Estimates, from a fitted model

Columns: ML-estimated formation enthalpy [eV per atom]; ML-estimated hardness [GPa]; ML-estimated maximum zone-centre phonon frequency [cm^-1]; ML-estimated volume per atom [Å^3]; ML-estimated T_m [K]
CaGe0.9Si0.1 is -0.64 4.03 290 25 1400
NaH2NO3 is -0.90 0.73 2600 11.3 490
MoBGe is -0.32 12.4 580 12.1 1900
SrTeH6 is -0.27 1.58 2000 14.2 620
YO3 is -2.52 5.4 970 11.8 1600
K6Mg4Cd3B4O16 is -2.39 4.15 1200 13.8 1400
RbI2Br3 is -0.78 0.396 200 39 430
Zr2N2O9 is -1.78 2.48 1500 13.4 1100
silicon monosulfide is -0.59 3.33 540 22 1200
SiN is -1.19 14.8 1000 12.0 1800
Rb4CdI6 is -1.48 0.383 130 45 760
thallium(III) sulfide is -0.24 0.63 390 26 660
Sm2Cr2N is -0.63 5.4 430 18.3 1600
CsSi3NCO7 is -2.49 5.3 1600 15.3 1200
BrK2NaO is -1.63 1.07 320 24 900
PdBr is -0.36 0.92 240 23 760
As2Cl4O13 is -0.32 1.67 1100 15.9 350
Cs5Se3 is -1.26 0.501 140 43 930
antimony nitride (I4_1/acd, tetragonal) is 0.22 4.45 600 16.9 1000
Tl2Au3Cl3F20 is -1.20 1.13 740 16.5 400
ZrO3 (P21/c) is -2.90 8.7 970 11.6 1800
Y2STe2 (P-3m1, trigonal) is -1.89 2.39 260 30 1800
bismuth arsenide is -0.04 0.53 150 28 720
CsRb4TaO5 is -2.16 1.95 700 23 1100